GePd4Sn3Sr2 (P-4m2, #115) was studied in ML-DFT (r2SCAN), where its absorptive part ε_2 of the interband dielectric function averaged from 800 to 2500 nm equals 37.7.

PdRhTh (P-62m, #189) was studied in ML-DFT (r2SCAN), where its absorptive part ε_2 of the interband dielectric function averaged from 800 to 2500 nm equals 27.4.

CuHf2Pb3 (P4mm, #99) was studied in ML-DFT (r2SCAN), where its absorptive part ε_2 of the interband dielectric function averaged from 800 to 2500 nm equals 35.0.

Co3La (R3m, #160) was studied in ML-DFT (r2SCAN), where its absorptive part ε_2 of the interband dielectric function averaged from 800 to 2500 nm equals 38.6.

Ba2PdAg3In4 (C2/m) was studied in ML-DFT (r2SCAN), where its absorptive part ε_2 of the interband dielectric function averaged from 800 to 2500 nm equals 40.8.

Within ML-DFT (r2SCAN), Au2CaIr3 (C2/m, #12) is found to have an absorptive part ε_2 of the interband dielectric function averaged from 800 to 2500 nm of 50.4.

AlSi3W2 (P3m1, #156) was studied in ML-DFT (r2SCAN), where its absorptive part ε_2 of the interband dielectric function averaged from 800 to 2500 nm equals 11.9.

Within ML-r2SCAN+rVV10, Br2Ge3La3 (C2/m, #12) is found to have an absorptive part ε_2 of the interband dielectric function averaged from 800 to 2500 nm of 9.4.

La6P2OS3 (C2/m) was studied in ML-r2SCAN+rVV10, where its absorptive part ε_2 of the interband dielectric function averaged from 800 to 2500 nm equals 12.2.

AuBi3Ga (Ima2, #46) was studied in ML-r2SCAN+rVV10, where its absorptive part ε_2 of the interband dielectric function averaged from 800 to 2500 nm equals 67.0.

Cr3Rh7 (C2/m, #12) was studied in ML-DFT (r2SCAN), where its absorptive part ε_2 of the interband dielectric function averaged from 800 to 2500 nm equals 81.6.

BiGa4Sb5 (I4/mmm, #139) was studied in ML-r2SCAN+rVV10, where its absorptive part ε_2 of the interband dielectric function averaged from 800 to 2500 nm equals 66.0.

Within ML-DFT (r2SCAN), Co8Mn3Si5 (Pm-3m, #221) is found to have an absorptive part ε_2 of the interband dielectric function averaged from 800 to 2500 nm of 15.1.

Pd2PtSn2 (C2/m, #12) was studied in ML-DFT (r2SCAN), where its absorptive part ε_2 of the interband dielectric function averaged from 800 to 2500 nm equals 30.4.

Ga4LaPd6 (P-6m2, #187) was studied in ML-DFT (r2SCAN), where its absorptive part ε_2 of the interband dielectric function averaged from 800 to 2500 nm equals 40.9.

Ga3PdRh2Sc3 (P-62m, #189) was studied in ML-DFT (r2SCAN), where its absorptive part ε_2 of the interband dielectric function averaged from 800 to 2500 nm equals 39.9.